Estimates, from a fitted model

Columns: ML-estimated bandgap [electron volts]; ML-estimated bulk modulus [GPa]; ML-estimated melting point T_m [K]; ML-estimated room-temperature thermal conductivity [W/(m K)]; ML-estimated Debye temperature [kelvins]
LiAl0.05Ga0.95O2 is 5.60, 91, 1773, 11.3, 550
LiCoSe0.1O1.9 is 2.60, 120, 1578, 4.52, 523
ordered Se0.25S0.75N2 is 3.19, 11.4, 379, 3.26, 206
C0.7Te0.3 is 1.59, 16.7, 845, 6.6, 180
Ba4ClSb3Se8 is 1.48, 31.6, 1189, 0.56, 185
Al2Cs2Se5 is 2.63, 14.3, 972, 0.73, 138
Ga6Ge3Na2Te14 is 1.25, 24.2, 842, 0.88, 167
CdCsDyTe3 is 1.79, 19.6, 1347, 0.67, 136